Estimated by a model fitted to DFT

ML-HSE06 gives a nearest-neighbor pair of P on the N site and a N_Al substitution in wurtzite AlN (P63mc) (remark: shallow levels aren't counted) a charge transition level (+4/+2) below the conduction band minimum of 5.38 eV.